Machine-learning estimates for possibly hypothetical materials (not simulated directly):

Calculations on Si2RhSn (F-43c) with ML-DFT-r2SCAN yield an intensity reflection coefficient at 550 nm of 48.6 %.